Approximate values from a learned model

Formula, Space group, Method, Inverse volume compressibility [GPa]
MgMoN2, P63mc, ML-r2SCAN meta-GGA, 260
Ni3Ir, Cmmm, ML-r2SCAN meta-GGA, 249
AlMg5Ba6, "Immm, orthorhombic", ML-r2SCAN meta-GGA, 17
PaNiHo2C, "P4/mmm, tetragonal", ML-r2SCAN meta-GGA, 102
MnCa4P4, "P42/nmc, tetragonal", ML-r2SCAN+rVV10, 56
In11La3, "Immm, orthorhombic", ML-r2SCAN meta-GGA, 54
In2Al15Hf3C16, "C2, monoclinic", ML-r2SCAN meta-GGA, 167
Cr5PbSe8, "C2/m, monoclinic", ML-r2SCAN meta-GGA, 57
V4InCuS8, "F-43m, cubic", ML-r2SCAN meta-GGA, 91
IrCo9FeVAl2, "R-3m, rhombohedral", ML-r2SCAN meta-GGA, 192
Mo3Sn2GeNi3, "C2, monoclinic", ML-r2SCAN meta-GGA, 178
SnTi4MnO12, "Cmmm, orthorhombic", ML-r2SCAN+U, 231
MgAl2Se4O12, "Pc, monoclinic", ML-r2SCAN meta-GGA, 68
SrMnWO6, P2/c, ML-r2SCAN+U, 102
Cd8Pt, "I4/mmm, tetragonal", ML-r2SCAN meta-GGA, 73
HfLi5Ca6, "Immm, orthorhombic", ML-r2SCAN meta-GGA, 19
BiLa3CBr3, "P21/m, monoclinic", ML-r2SCAN meta-GGA, 28
Ba4SrLa4Si6Pd8Au5, "Amm2, orthorhombic", ML-r2SCAN meta-GGA, 72
SnCo4Zn2Sr2, "F-43m, cubic", ML-r2SCAN meta-GGA, 64
Ni3Ga5ZrHf, "P-1, triclinic", ML-r2SCAN meta-GGA, 141
Zn5In2Si5Ni4Mo3, "Imm2, orthorhombic", ML-r2SCAN meta-GGA, 147
Li3S2, "P-421m, tetragonal", ML-r2SCAN meta-GGA, 38
NbF5Fe4, "Pmma, orthorhombic", ML-r2SCAN meta-GGA, 75
Y3Sb3HfTe8, "R-3m, rhombohedral", ML-r2SCAN+rVV10, 40
La5Hf2NbTe2O4F16, Pnma, ML-r2SCAN meta-GGA, 84
CoSbSe, P21/c, ML-r2SCAN meta-GGA, 108
ZnPC2, "P63/mmc, hexagonal", ML-r2SCAN meta-GGA, 131
Sr2Y11Te2Se10, P-3, ML-r2SCAN+rVV10, 70
Ni5Fe4Sn, P4/mmm, ML-r2SCAN meta-GGA, 178
Ni6ZrTa, "P4/mmm, tetragonal", ML-r2SCAN meta-GGA, 214
InFeLa3Se7, "I-42d, tetragonal", ML-r2SCAN meta-GGA, 55